| formula | symmetry | theory | imaginary part of the interband dielectric function at 0.5 eV |
|---|---|---|---|
| La2Rh4Sn3As | P-4m2 | ML-DFT (r2SCAN) | 62 |
| Cu2Ca3As4 | C2/m | ML-DFT (r2SCAN) | 17 |
| Al2Sc3Pt3 | P-62m | ML-DFT (r2SCAN) | 74 |
| GaAl2Ca5 | I4/mcm | ML-DFT (r2SCAN) | 46 |
| AgCaBaGe | F-43m | ML-DFT (r2SCAN) | 12 |
| Ga2PdHf | Cmcm | ML-DFT (r2SCAN) | 26 |
| Sc2AsSe | R3m | ML-DFT (r2SCAN) | 3.1 |
| InSnB2Pt2 | R3m | ML-DFT (r2SCAN) | 38 |
| Pt13Nd3B2 | C2 | ML-DFT (r2SCAN) | 78 |
| Th9Mg4Al12In5 | P1 | ML-r2SCAN+rVV10 | 76 |
| Ga2Mg3Si2 | Immm | ML-DFT (r2SCAN) | 18 |
| Sn3In2La8B3Te9 | C2 | ML-r2SCAN+rVV10 | 11 |
| LaPtMn4 | R3m | ML-DFT (r2SCAN) | 59 |
| Ga18Sc10LaCa8 | P4/nmm | ML-DFT (r2SCAN) | 42 |
| PdSc2Mg | Fm-3m | ML-DFT (r2SCAN) | 65 |
| AgCuMg | F-43m | ML-DFT (r2SCAN) | 56 |